Machine-learning estimates, not calculations

Compound	Theory	Remark	Work of separation [J/m^2]
trigonal CaZn2P2(10-11) grown on cubic CdTe(110)	ML-predicted r2SCAN+rVV10	-	0.4
cubic ScSb(100) grown on tetragonal Zr5Te4(110)	ML-predicted r2SCAN+rVV10	-	0.8
rhombohedral Ba2BiSbO6(0001) grown on trigonal CaI2(0001)	ML-predicted r2SCAN+rVV10	-	0.2
MgTiO3(0001) (ilmenite structure) covered by Cr(110)	ML-predicted r2SCAN+rVV10	this method failed a lab check: a work of adhesion's change between two substrates	1